{"compound": "NdAuBaS4", "space_group": "P21/m", "method": "ML-r2SCAN+rVV10", "shear modulus μ [GPa]": 24.2}
{"compound": "SrO-SiO2-Y2O3 glass (molar ratio 51.4:39.3:9.3)", "method": "an ML model of a learned potential", "density [g/cc]": 3.97}
{"compound": "K2HfSb2", "space_group": "Cmcm", "system": "temperature: 300", "method": "ML-r2SCAN+rVV10", "direction-averaged phonon thermal conductivity of the isotopically pure crystal at 300 K from the Boltzmann transport equation with r2SCAN [W/(m K)]": 0.98}
{"compound": "P0.6Al0.4O1.1Sr0.47 gate dielectric on 4H-SiC", "method": "ML-r2SCAN with hybrid band edges", "remark": "a learned potential made the glass; this method failed a lab check", "CBO (insulator minus the semiconductor) [eV]": 0.93}
{"compound": "Au2Fe3Cr5Nb5", "space_group": "Imma", "method": "ML-r2SCAN meta-GGA", "heat of formation [eV per atom]": 0.08}
{"compound": "double perovskite IrCuLa2O6", "space_group": "P21/c", "system": "absolute temperature 300 K", "method": "ML-r2SCAN+U", "isotope-pure lattice thermal conductivity (LTC) [W/(m K)]": 3.23}
{"compound": "Zn0.4375Cd0.5625Se/MgS0.125Se0.75Te0.125 on InP(110)", "method": "ML-HSE06+SOC", "remark": "this method failed a lab check", "CBM of the second layer relative to the first layer [eV]": 0.98}
{"compound": "cubic InSb(110) on a cubic CsCl(110) substrate", "method": "ML-r2SCAN+rVV10 with HSE06 band edges", "VBM of the film relative to the substrate [eV]": 3.30}